In place of calculations or measurements, all entries below give a machine-learned model's estimate of what the named method would yield. Some random noise has been added.

The relaxed separation work (lower of the values for leaving the impurity on the film or on the substrate) for the Au(001)/rutile-structured ZnF$_2$(110) interface after the addition of 0.83 ML of fluorine (remark: this method failed a lab check: a work of adhesion's change between two substrates), according to ML-estimated r2SCAN+rVV10, is 1.1 J/m².
The ML-estimated r²SCAN result for the best-site segregation energy of arsenic occupying one Ge site placed at the ZrRu-on-Ge(110) interface (remark: an idealized interface) is about -1.54 eV.
Turning to the $\mathrm{Sr_{Si}}$-$\mathrm{Hf_{Si}}$ associate in diamond cubic Si (Fd$\bar{3}$m), the ML-estimated HSE06 pair binding energy for neutral pair from neutral constituents (energy cost of separating the pair) amounts to 2.7 eV.
Density functional theory with ML-estimated r²SCAN puts the interfacial work of separation (both surfaces relaxed, impurity retained by the one that binds it more strongly) for a layer of Nb(110) on a substrate of fluorite-structured CaF$_2$(111) with 12.6 chlorine atoms per square nanometre sandwiched between them (remark: not checked against measurements) at 0.1 J/m².
If you need the binding energy (neutral pair from neutral constituents, positive means attraction) for P on C's site next to P on C's site in C (Fd-3m), ML-estimated HSE06 gives about 0.70 eV.
For the pair binding energy (neutral defects, isolated defects minus complex) of a Mo_Al-Ba_Al pair in θ-alumina (C2/m, No. 12), ML-estimated HSE06 yields 1.7 eV.
The ML-estimated r²SCAN functional places the energy of segregation (dopant at the optimal interface site minus dopant in the semiconductor) for the Ni$_3$Ge (Cu3Au type)/Si(111) heterointerface hosting an interstitial tantalum atom (remark: an idealized interface) at -1.8 eV.
ML-estimated HSE06 puts the binding energy (positive if they attract) (between neutral defects) for the hafnium-iron pair (Hf_{In}–Feᵢ) in InGaZnO₄ (No. 10, alloy in an ordered configuration) at 0.11 eV.
With the ML-estimated r2SCAN+rVV10 functional, the relaxed separation work (lower of the values for leaving the impurity on the film or on the substrate) for Ir(111) on B-type pentoxide-structured Ta$_2$O$_5$(111) with 0.25 ML of chlorine where the two meet (remark: this method failed a lab check: a work of adhesion's change between two substrates) works out to about 0.4 J/m².
Within the ML-estimated r²SCAN approximation, the dopant segregation energy for sulfur at an interstitial site at the ScNiSi/Si(111) interface (remark: an idealized interface) takes the value -1.5 eV.
The table lists the ML-estimated HSE06 binding energy (positive if they attract) (between neutral defects) for interstitial B next to interstitial H in zinc-blende GaAs (F-43m) as 3.0 eV.
Checked the ML-estimated r²SCAN interfacial segregation energy for the fluorine interstitial located at the Si(110)/Ti$_3$Pt$_5$ boundary (remark: an idealized interface) and got -1.1 eV.
For the defect-pair binding energy (all species neutral, positive for attraction) for 1L-WS$_2$ containing an adsorbed gold atom and substitutional tellurium on the S site as nearest neighbours, the ML-estimated HSE06 value is 0.0 eV.
Applied to C49-structured HfSi$_2$(111) covered first with oxygen at a coverage of 3/4 ML and then with Nb(110) (remark: this method has passed no lab check, and failed one on pairs that react), ML-estimated r2SCAN+rVV10 gives the interfacial work of separation (both surfaces relaxed, impurity retained by the one that binds it more strongly) as 1.5 J/m².
This section concerns a single cobalt interstitial placed at the HfOs (relaxed from COD 1523505)-on-Si(110) interface (remark: an idealized interface), whose interface segregation energy (referenced to the dopant inside the semiconductor, negative if the best interface site attracts it) in ML-estimated r²SCAN is -2.98 eV.
